Machine-learning estimates, not calculations

ML-predicted HSE06 hybrid DFT run on diamond cubic silicon, silicon–carbon defect pair (Si(i)–C(i)) (remark: shallow levels aren't counted) finished: charge-state transition level (+/0) under the CBM = 0.57 eV
ML-r2SCAN meta-GGA run on zinc-blende gallium arsenide, iodine diffusing interstitially, +1 charge state finished: migration barrier = 1.18 eV
surrogate HSE06 hybrid DFT run on zinc-blende aluminum arsenide (F-43m), tungsten–magnesium defect pair (W(Al)–Mg(Al)) (remark: shallow levels aren't counted) finished: charge-state transition level (+/0) referenced to the VBM = 0.9 eV
ML-predicted HSE06 hybrid DFT run on o-hafnium oxide (Pca2_1), tungsten–beryllium defect pair (W(Hf)–Be(Hf)) finished: pair binding energy (> 0 is attractive) for Be(Hf)[2-] + W(Hf)[-] -> (Be(Hf)–W(Hf))[3-] = -0.07 eV